Machine-learning estimates for materials that may not exist:

ML-r2SCAN+U run on CoNiSrF6 [P63/mmc] finished: minimum lattice thermal conductivity = 0.98 W/(m·K)
ML-r2SCAN+rVV10 run on Mo3Te2Se2S2 [P3m1] finished: minimum lattice thermal conductivity = 0.580 W/(m·K)
ML-DFT-r2SCAN run on Ta3Fe2Ag [P4/mmm] (remark: probably metallic, and in good metals electrons carry most of the heat) finished: minimum lattice thermal conductivity = 0.771 W/(m·K)
ML-DFT-r2SCAN run on VTaS [P4/nmm] (remark: probably metallic, and in good metals electrons carry most of the heat) finished: minimum lattice thermal conductivity = 0.85 W/(m·K)
ML-DFT-r2SCAN run on PtZnVZr [P6/mmm] (remark: probably metallic, and in good metals electrons carry most of the heat) finished: minimum lattice thermal conductivity = 0.85 W/(m·K)
ML-DFT-r2SCAN run on Sc2Ga [Pnma] (remark: probably metallic, and in good metals electrons carry most of the heat) finished: minimum lattice thermal conductivity = 0.85 W/(m·K)
ML-DFT-r2SCAN run on ScMgN [P-31m] (remark: probably metallic, and in good metals electrons carry most of the heat) finished: minimum lattice thermal conductivity = 1.35 W/(m·K)
ML-DFT-r2SCAN run on Zr5Ca2La [P63/mmc] (remark: probably metallic, and in good metals electrons carry most of the heat) finished: minimum lattice thermal conductivity = 0.523 W/(m·K)
ML-DFT-r2SCAN run on Ba3BiSeWO9 [P63mc] finished: minimum lattice thermal conductivity = 0.750 W/(m·K)
ML-DFT-r2SCAN run on Au5RhY8 [I-4] (remark: probably metallic, and in good metals electrons carry most of the heat) finished: minimum lattice thermal conductivity = 0.393 W/(m·K)
ML-r2SCAN+rVV10 run on NaSi6As3P2 [C2/m] finished: minimum lattice thermal conductivity = 0.743 W/(m·K)
ML-DFT-r2SCAN run on Hf4InAlS2 [P-6m2] (remark: probably metallic, and in good metals electrons carry most of the heat) finished: minimum lattice thermal conductivity = 0.750 W/(m·K)
ML-r2SCAN+rVV10 run on PdSr2 [P-3m1] (remark: probably metallic, and in good metals electrons carry most of the heat) finished: minimum lattice thermal conductivity = 0.272 W/(m·K)
ML-r2SCAN+rVV10 run on NbHfSe [P4/nmm] (remark: probably metallic, and in good metals electrons carry most of the heat) finished: minimum lattice thermal conductivity = 0.624 W/(m·K)
ML-DFT-r2SCAN run on ordered Cu2SiTe0.5S3.5Pb [P212121] finished: minimum lattice thermal conductivity = 0.593 W/(m·K)
ML-DFT-r2SCAN run on Al5VZnNi [R-3c] (remark: probably metallic, and in good metals electrons carry most of the heat) finished: minimum lattice thermal conductivity = 1.33 W/(m·K)
ML-DFT-r2SCAN run on Cu7Si [P-6m2] (remark: probably metallic, and in good metals electrons carry most of the heat) finished: minimum lattice thermal conductivity = 1.12 W/(m·K)
ML-DFT-r2SCAN run on AlNbTaH [P63mc] (remark: probably metallic, and in good metals electrons carry most of the heat) finished: minimum lattice thermal conductivity = 1.15 W/(m·K)
ML-r2SCAN+rVV10 run on Sn3Sr5 [P63/mcm] (remark: probably metallic, and in good metals electrons carry most of the heat) finished: minimum lattice thermal conductivity = 0.372 W/(m·K)
ML-DFT-r2SCAN run on InHf2Ag3 [P4/mmm] (remark: probably metallic, and in good metals electrons carry most of the heat) finished: minimum lattice thermal conductivity = 0.552 W/(m·K)
ML-DFT-r2SCAN run on Os2YbO2 [I4/mmm] (remark: probably metallic, and in good metals electrons carry most of the heat) finished: minimum lattice thermal conductivity = 0.91 W/(m·K)
ML-DFT-r2SCAN run on PdCu2Tl3Tb3 [Pm-3m] (remark: probably metallic, and in good metals electrons carry most of the heat) finished: minimum lattice thermal conductivity = 0.501 W/(m·K)
ML-DFT-r2SCAN run on Li3LaP2O8 [P21/c] finished: minimum lattice thermal conductivity = 1.44 W/(m·K)
ML-DFT-r2SCAN run on O9Ni4Ge [P-1] finished: minimum lattice thermal conductivity = 1.66 W/(m·K)